Predictions of a model fitted to DFT for materials that may not exist.

ML-r2SCAN+rVV10 with HSE06 band edges run on Pt5Se4(001) (P21/c)/TeO3(11-20) (R-3c) (remark: this method failed a lab check) finished: electron barrier = -0.06 eV
ML-r2SCAN+rVV10 with HSE06 band edges run on YSi2(10-11) (P6/mmm)/CdS(110) (F-43m) (remark: this method failed a lab check) finished: electron barrier = 0.16 eV
ML-r2SCAN+rVV10 with HSE06 band edges run on TiAlN2(001) (P4/mmm) [rock salt (100)]/Ga2Se3(010) (Cc) (remark: this method failed a lab check) finished: electron barrier = 0.67 eV
ML-r2SCAN+rVV10 with HSE06 band edges run on Mo2GaC(0001) (P63/mmc)/As2O5(101) (P212121) (remark: this method failed a lab check) finished: electron barrier = 0.26 eV
ML-r2SCAN+rVV10 with HSE06 band edges run on Fm-3m Pt(111) on R-3c FeBO3(0001) (remark: this method failed a lab check) finished: electron barrier = 1.15 eV
ML-r2SCAN+rVV10 with HSE06 band edges run on Cu(110) (Fm-3m)/BaS(100) (Fm-3m) (remark: this method failed a lab check) finished: electron barrier = 0.47 eV
ML-r2SCAN+rVV10 with HSE06 band edges run on PdCoO2(0001) (R-3m)/TlF3(010) (Pnma) (remark: this method failed a lab check) finished: electron barrier = -0.48 eV
ML-r2SCAN+rVV10 with HSE06 band edges run on YPd3(100) (Pm-3m)/SnNb2O6(001) (C2/c) (remark: this method failed a lab check) finished: electron barrier = 0.44 eV
ML-r2SCAN+rVV10 with HSE06 band edges run on HfTe3(001) (P21/m)/SrIn2O4(101) (Pnma), coincidence cell 4 (remark: this method failed a lab check) finished: electron barrier = 1.22 eV
ML-r2SCAN+rVV10 with HSE06 band edges run on P63/mmc C(0001) on I-42d ZnSnAs2(100) (remark: this method failed a lab check) finished: electron barrier = 0.29 eV
ML-r2SCAN+rVV10 with HSE06 band edges run on Cr(100) (Im-3m)/Ag2O3(010) (Fdd2) (remark: this method failed a lab check) finished: electron barrier = 0.31 eV
ML-r2SCAN+rVV10 with HSE06 band edges run on P-6m2 NbN(10-10) on R-3 ZnGeO3(0001) (remark: this method failed a lab check) finished: electron barrier = 2.73 eV
ML-r2SCAN+rVV10 with HSE06 band edges run on YNi2(110) (Fd-3m)/CaZnF4(112) (I41/a) (remark: this method failed a lab check) finished: electron barrier = 1.05 eV
ML-r2SCAN+rVV10 with HSE06 band edges run on CrB4(100) (Pnnm)/K2Se(111) (Fm-3m) (remark: this method failed a lab check) finished: electron barrier = 0.19 eV
ML-r2SCAN+rVV10 with HSE06 band edges run on Ag(111) (Fm-3m)/Sr2NI(10-14) (R-3m) (remark: this method failed a lab check) finished: electron barrier = 1.50 eV
ML-r2SCAN+rVV10 with HSE06 band edges run on BaAg5(11-21) (P6/mmm)/AgLaOS(001) (P4/nmm), coincidence cell 2 (remark: this method failed a lab check) finished: electron barrier = 1.07 eV
ML-r2SCAN+rVV10 with HSE06 band edges run on P63/mmc Tm(0001) on Pnma Sn2S3(001) (remark: this method failed a lab check; 4f levels left out) finished: electron barrier = 0.41 eV
ML-r2SCAN+rVV10 with HSE06 band edges run on Pm(0001) (P63/mmc)/ZrCoBi(110) (F-43m) (remark: this method failed a lab check; 4f levels left out) finished: electron barrier = 0.54 eV
ML-r2SCAN+rVV10 with HSE06 band edges run on HfW2(110) (Fd-3m)/Bi4Te3(10-14) (R-3m) (remark: this method failed a lab check) finished: electron barrier = 0.04 eV
ML-r2SCAN+rVV10 with HSE06 band edges run on Nb3Sn(100) (Pm-3n)/Ag2BaSnS4(001) (I222) (remark: this method failed a lab check) finished: electron barrier = 0.89 eV
ML-r2SCAN+rVV10 with HSE06 band edges run on La(111) (Fm-3m)/TiO2(101) (P42/mnm), coincidence cell 2 (remark: this method failed a lab check) finished: electron barrier = 0.42 eV
ML-r2SCAN+rVV10 with HSE06 band edges run on P4/mmm TiAl(001) on Fdd2 TiP2S6(100) (remark: this method failed a lab check) finished: electron barrier = 0.68 eV
ML-r2SCAN+rVV10 with HSE06 band edges run on P63/mmc Zn(0001) on P21/c TaON(11-1) (remark: this method failed a lab check) finished: electron barrier = 0.25 eV
ML-r2SCAN+rVV10 with HSE06 band edges run on P4/mmm TiAlN2(001) [rock salt (100)] on P-4m2 InGaSb2(100) [zincblende (110)] (remark: this method failed a lab check) finished: electron barrier = 0.09 eV